Surrogate-model predictions for possibly hypothetical materials:

With ML-r2SCAN+rVV10 with HSE06 band edges, we obtain for Si on O's site in BiOF in P4/nmm (in the growth that favours it most) (remark: further charges may be stable) a ΔH<sub>f</sub> (E<sub>F</sub> = E<sub>VBM</sub> + E<sub>g</sub>/2) of 4.85 eV. Calculations on Sr3GeO4(O2) in Pbcn with ML-DFT (r2SCAN) (remark: without LO-TO splitting) yield a highest-frequency Γ mode without LO–TO splitting of 844 cm-1. With ML-DFT (r2SCAN), we obtain for the (2-1-12) facet of Nb<sub>10</sub>Ge<sub>7</sub> in P-31m a surface formation energy of 1.94 J m-2. Calculations on Sr2AuO2Cl in R-3m with ML-DFT (r2SCAN) yield a B<sub>0</sub> of 55 GPa.